Estimates, from a fitted model

# ML-estimated Vickers hardness [GPa]; ML-estimated average volume per atom [Å^3]
K9TmTe6, 0.56, 40.6
Mn<sub>2.66</sub>Si<sub>2</sub>Ir<sub>1.5</sub>Rh<sub>3.5</sub>, 6.9, 13.54
orthorhombic Gd<sub>3</sub>O (Cmcm, no. 63), 2.43, 23.5
EuNiB<sub>4</sub>, 16.7, 10.49
cubic Mg<sub>3</sub>Ta<sub>2</sub>Al<sub>18</sub> (Fd-3m, no. 227), 4.52, 17.38
Co<sub>2</sub>Mo, 8.6, 12.17
AlGe<sub>2</sub>KO<sub>6</sub>, 8.6, 12.98
Ta<sub>0.9</sub>W<sub>0.1</sub>Ga, 7.3, 16.14